Estimates only: a machine-learned model predicted what each named method would give, and no value below is a calculation or measurement. Some random noise has been added.

The table lists the ML-predicted HSE06 pair binding energy (energy of the isolated neutral defects minus that of the neutral pair) for a single Au interstitial immediately neighbouring one Nb atom in an interstitial position in bulk 2H-WSe2 as 1.0 eV.
This section concerns Hf at an interstitial site and Zr at a site normally held by Zn on neighbouring sites in ZnS (F-43m) (remark: all defects neutral), whose binding energy in ML-predicted HSE06 is about 0.95 eV.
Modelling an interstitial Ta atom and a single Bi atom replacing O in adjacent positions in the LaAlO3 (R-3c) lattice with ML-predicted HSE06, one finds that the binding energy (drop in energy from two distant neutral defects to one neutral pair) is about 4.72 eV.
In this work, the binding energy (drop in energy from two distant neutral defects to one neutral pair) for a defect pair in CdTe (F-43m) with substitutional Ru on the Cd site next to a vacancy left by a missing Te atom at the ML-predicted HSE06 level is 0.7 eV.
Note that the ML-predicted HSE06 binding energy (separated minus paired, all defects neutral) for substitutional Bi on the Sb site and interstitial Mo in adjacent positions in the GaSb (F-43m) lattice is about 0.6 eV.
The ML-predicted HSE06 prediction for the pair dissociation energy (energy needed to split the neutral pair into isolated neutral defects) of the nearest-neighbour pair of the N-on-O substitution and one F atom in place of a host O atom in Cu2O is about 1.56 eV.
Density functional theory with ML-predicted HSE06 puts the complex binding energy (sum of the two neutral formation energies minus that of the neutral pair) for a single Al adatom adjacent to a single N atom replacing Se in monolayer MoSe2 at 2.50 eV.
Next is a complex of one As atom in place of a host Te atom and Cr at a site normally held by Te at nearest-neighbour separation in monolayer MoTe2, where ML-predicted HSE06 puts the neutral-pair binding energy (positive when the pair is more stable than its separate neutral parts) at 1.0 eV.
ML-predicted HSE06 predicts the neutral binding energy (referenced to the two isolated neutral defects, positive if pairing is favoured) for the Cu interstitial adjacent to the Cr-on-B substitution in bulk hexagonal BN to be 2.0 eV.
If ML-predicted HSE06 is used for a defect pair in α-Al2O3 with Re occupying one Al site next to a vacancy on the Al sublattice, the resulting pair stabilization energy (energy saved by combining two neutral defects into a neutral complex) is about 3.7 eV.
For a defect pair in zinc-blende GaAs with the Ru_i defect next to one Zr atom in an interstitial position, the pairing energy (isolated neutral defects minus neutral pair, positive if bound) at the ML-predicted HSE06 level of theory is 1.92 eV.
The association energy (energy released on pairing, with all species neutral) that ML-predicted HSE06 assigns to a single B interstitial in the first coordination shell of an extra Cu atom between lattice sites in rock-salt MgO is about 2.77 eV.
For a single vanadium interstitial in the first coordination shell of one Zr atom in place of a host Ce atom in fluorite CeO2, we find the ML-predicted HSE06 binding energy (energy released when two neutral defects form a neutral pair) to be 1.28 eV.
